# Output of a DFT surrogate for real and hypothetical materials (not calculations)

- triclinic C28H18Eu2N4Te16S2 (#2): ML-r2SCAN+rVV10 log-log slope of magnetic moment versus volume -0.04
- hexagonal Co6CrV (#187): ML-r2SCAN log-log slope of magnetic moment versus volume 2.45
- monoclinic Co6OF11 (#8): ML-r2SCAN+U log-log slope of magnetic moment versus volume 0.11
- monoclinic Mn5Si (#12): ML-r2SCAN log-log slope of magnetic moment versus volume 1.15
- skutterudite Ru4CeSb12: ML-r2SCAN log-log slope of magnetic moment versus volume 1.54
- triclinic AlVF6 (#2): ML-r2SCAN log-log slope of magnetic moment versus volume 0.01
- Ir3O8 (R-3): ML-r2SCAN log-log slope of magnetic moment versus volume 3.67
- monoclinic Ba2Mn3O9H (#11): ML-r2SCAN+U log-log slope of magnetic moment versus volume 0.23